A fitted model's guesses for real and hypothetical materials (not simulated directly):

According to ML-r²SCAN, the (001) surface plane of SrPd2O3 in I4_1/amd (from the bulk band edges) has an ionization potential of 3.81 eV.